Read every value below as a machine-learned estimate of what the stated method would give, not as a calculation or measurement. Some random noise has been added.

The ML-HSE06 prediction for the binding energy (cost of moving the two defects far apart, all species neutral) of the nearest-neighbour configuration of the Mo_i defect and one Sb atom in place of a host Si atom in HfSiO4 is 1.8 eV.
Here the interfacial work of separation for an interface holding 2.2 atoms/nm² of S between TiN(001) and B-ended CuAl2-type Ta2B(001) (remark: this method has passed no lab check, and failed one on pairs that react) is given by ML-r2SCAN+rVV10 as 1.11 J/m².
If you need the neutral-pair binding energy for F at a site normally held by P and one Pt atom in an interstitial position side by side in zinc-blende InP, ML-HSE06 gives 2.3 eV.
Note that the ML-r2SCAN+rVV10 interfacial work of separation for a film of Mo(110) on X1 oxyorthosilicate-type La2SiO5(-101) with an amount of F equivalent to 1/4 ML at the interface (remark: this method failed a lab check: a work of adhesion's change between two substrates) is 1.13 J/m2.
Estimated complex binding energy (sum of the two neutral formation energies minus that of the neutral pair) for substitutional Ti on the Zn site as a nearest neighbour of an extra Al atom between lattice sites in zinc-blende ZnS (ML-HSE06): 1.2 eV.
The short answer is that the ML-r2SCAN segregation energy for a single Mn interstitial at the boundary between Si(111) and a film of PtGe (remark: an idealized interface) is -1.0 eV.
The table lists the ML-HSE06 binding energy (drop in energy from two distant neutral defects to one neutral pair) for the 1NN complex of the Cd-on-Be substitution with Zn at an interstitial site in BeO as 1.2 eV.
